Rough figures, taken from calculations and perturbed at random

ordered Hf0.5Zr0.5O2 in Pc, complex of a native oxygen interstitial and a tungsten atom occupying a hafnium lattice site (O_i–W_Hf), ordered alloy
functional: approximate HSE06
acceptor ionization energy (0/-1): 3.9 eV

4H-carborundum in P63mc, complex of a fluorine interstitial and a boron atom occupying a carbon lattice site (F_i–B_C)
functional: approximate HSE06
remark: B_C–F_i(+4) may not be converged
(+4/+2) level relative to the valence band maximum: 0.09 eV

bixbyite diindium trioxide in Ia-3, complex of a tin atom occupying an indium lattice site and a nitrogen atom occupying an oxygen lattice site (Sn_In–N_O)
functional: approximate HSE06
remark: N_O–Sn_In(+5) has rearranged away from the named sites; the host may rearrange around N_O–Sn_In(+5); N_O–Sn_In(+5) may not be converged; the host may rearrange around N_O–Sn_In(+3)
(+5/+3) level relative to the valence band maximum: 0.69 eV

wurtzite AlN in P63mc, Mg on Al's site next to a vacancy of N
functional: approximate HSE06
(+2/+1) level relative to the valence band maximum: 0.95 eV

monoclinic HfO2 in P21/c, Sr on Hf's site next to interstitial Cu
functional: approximate HSE06
(+2/+1) level relative to the valence band maximum: 0.12 eV